Approximate values from a learned model for materials that may not exist (not simulated directly)

glassy Ta0.51Te0.29Ge0.2O2.25 was studied in ML-r²SCAN+rVV10 (remark: a learned potential made the glass), where its ρ equals 6.3 g/cm3.